Output of a DFT surrogate for known or invented materials (not calculations).

When Tm4LiAu2 [R-3m] is calculated with ML-r2SCAN meta-GGA, the bulk modulus B is 64 GPa. We ran ML-r2SCAN meta-GGA on Ca3 Te2 W3 Zn1 [Pm, monoclinic] and found that its bulk modulus B is 65 GPa. We ran ML-r²SCAN+rVV10 on Nb2 O14 Se3 [Fm-3m, cubic] and found that its bulk modulus B is 81 GPa. When Al1 Ba3 Ga2 [F222, orthorhombic] is calculated with ML-r2SCAN meta-GGA, the bulk modulus B is 25 GPa.